Compound & Symmetry & Functional & Result \\
\hline
CaNi$_{2}$Y & R3m, No. 160 & ML-r²SCAN+rVV10 & reflectance (650 nm) 52.0 % \\
In$_{3}$Mg$_{2}$Zr & Cmmm, No. 65 & ML-r2SCAN & cohesive energy 2.98 eV/atom \\
Rb$_{4}$S$_{5}$Sb$_{2}$ & Cm, No. 8 & ML-r²SCAN+rVV10 & volume 33.6 Å³/atom \\
AlBaMg & C2/m, No. 12 & ML-r2SCAN & interband ε2 (2 eV) 16.7 \\